| Compound | Symmetry | System | Method | Remark | Result |
|---|---|---|---|---|---|
| Y$_2$O$_3$(110) (bixbyite structure) with a Sn(100) overlayer | - | - | ML-r2SCAN+rVV10 | this method failed a lab check | work of separation 0.84 J/m² |
| Hf$_3$TiO$_8$ | P$\bar{1}$ | N at the O position, in the growth that favours it most | ML-r2SCAN with HSE06 band edges | further charges may be stable | formation energy with Fermi level in mid gap 1.92 eV |